Surrogate-model predictions

Sn(100) on CaCO3(10−14) was studied in estimated r²SCAN+rVV10 (remark: this method failed a lab check: a work of adhesion's change between two substrates), where its reversible work per unit area to separate the interface into two free surfaces equals 0.35 J/m^2.